In place of calculations or measurements, all entries below give a machine-learned model's estimate of what the named method would yield. Some random noise has been added.

Within ML-predicted HSE, the defect binding energy (pair and separate parts all uncharged, positive means bound) for 1L-WS2 containing substitutional Zr on the W site and Re on the W sublattice as nearest neighbours comes to 1.0 eV.
Within the ML-predicted HSE approximation, the binding energy (positive if they attract) (between neutral defects) for substitutional Ge on the Mg site next to substitutional vanadium on the Mg site in magnesium monoxide takes the value about 1.3 eV.
If you need the pairing energy (positive if bound) for neutral pair from neutral constituents for the Si-S pair (Si_O–S_O) in α-quartz GeO₂, ML-predicted HSE gives -0.2 eV.
ML-predicted HSE | H on O's site next to interstitial Cl in β-Ga2O3 (C2/m) | Eb (neutral defects, positive means attraction) | 3.4 eV
With the ML-predicted HSE functional, the pair binding energy (isolated defects minus complex) for neutral defects for C on O's site next to interstitial O in β-Ga2O3 (C2/m) works out to 2.8 eV.
